Neural-network predictions for possibly hypothetical materials (not simulated directly):

ML-r2SCAN+rVV10 run on GeSb2Te5Pd2WAu3 (P-1) finished: ΔEf = -0.10 eV atom⁻¹
ML-r2SCAN meta-GGA run on BiMo16W15 (Amm2, No. 38) finished: ΔEf = 0.09 eV atom⁻¹
ML-HSE06 hybrid DFT run on Br9Ca7Cs7Hg5I14 (P4/mmm, No. 123) finished: ΔEf = -1.61 eV atom⁻¹
ML-r2SCAN meta-GGA run on As5Ca2Cu6 (I4/mmm, No. 139) finished: ΔEf = -0.42 eV atom⁻¹
ML-r2SCAN meta-GGA run on F4LuRb (P2_1/c, No. 14) finished: ΔEf = -3.92 eV atom⁻¹
ML-r2SCAN meta-GGA run on K2S6Ta3 (P6_3/mcm, No. 193) finished: ΔEf = -1.40 eV atom⁻¹
ML-r2SCAN meta-GGA run on YInHfS4 (Cmcm) finished: ΔEf = -1.64 eV atom⁻¹
ML-r2SCAN meta-GGA run on O25Zr12 (C2/m, No. 12) finished: ΔEf = -3.62 eV atom⁻¹
ML-r2SCAN meta-GGA run on As9Cs6Ra4Sn2 (I4/mmm, No. 139) finished: ΔEf = -0.82 eV atom⁻¹
ML-r2SCAN meta-GGA run on Er7Hg3Ru6W (R-3, No. 148) finished: ΔEf = -0.40 eV atom⁻¹
ML-r2SCAN+U run on Ga2Ni2O5 (Pmc21) finished: ΔEf = -1.71 eV atom⁻¹
ML-r2SCAN meta-GGA run on Al2In2Nb7 (Cmmm, No. 65) finished: ΔEf = -0.16 eV atom⁻¹